Surrogate-model predictions

ML-predicted HSE06 run on 4H-SiC, complex of Mg at a Si site and a Si atom at an interstitial site (remark: shallow levels aren't counted) finished: 0/-2 level, VBM-referenced = 3.11 eV
ML-HSE06 run on corundum (Al2O3), Sn substituting for Al and the N-on-O substitution side by side (remark: shallow levels aren't counted) finished: position of the +4/+2 level above the VBM = 0.52 eV